Approximate values: calculated results with some random noise added.

According to approximate r2SCAN+rVV10 with HSE06 band edges, the hole barrier from the lower sheet into the upper for the WSi₂N₄/tungsten sulfoselenide vdW heterojunction (remark: this method failed a lab check: barrier for holes) equals -0.42 eV.
The approximate r2SCAN+rVV10 with HSE06 band edges conduction offset (film less substrate) for the cubic beryllium selenide (110)/cubic hafnium oxide (110) heterointerface is about 1.58 eV.
Applied to the Al_Ga–Mn_Ga complex in gallium nitride, approximate HSE06 gives the binding energy (positive if they attract) (between neutral defects) as about 0.26 eV.
Approximate r2SCAN+rVV10 with HSE06 band edges puts the conduction offset (film less substrate) for the anti-K2NiF4-type Ca₄P₂O(110)/cubic titanium cobalt antimonide (110) heterointerface at 0.44 eV.
Our approximate r2SCAN estimate of the unrelaxed work of separation for a largely disordered Au₃Hf/a-HfSiO₄ gate stack, interfacial oxygen 4.5 nm⁻² (remark: a learned potential made the glass) is about 2.63 J/m².
The approximate r2SCAN functional places the segregation energy (from the interior of Si) for B in place of Si at the interface of GaP on Si(001) (0.84×10¹⁴ per cm²) at -0.28 eV.
The short answer is that the approximate r2SCAN segregation energy (from the interior of Si) for H as an interstitial at the interface of Si0.5Ge0.5 on Si(110) (0.6×10¹⁴ per cm²) (remark: the alloy is an ordered stand-in) is about 0.01 eV.
Result for Se substituting for As at the Al₀.₅Ga₀.₅As/GaAs(001) heterointerface (0.78×10¹⁴ cm⁻²), approximate r2SCAN level, segregation energy (from the interior of GaAs): about 0.0 eV.
